Machine-learning estimates, not calculations

1. P63/mmc CuScO2(11-20) on I41/a BaWO4(001): surrogate r2SCAN+rVV10 work of separation 0.98 J/m²
2. film of CoSi₂(110) on AgGaTe₂(101): surrogate r2SCAN+rVV10 (remark: this method failed a lab check: work of separation) work of separation 1.24 J/m²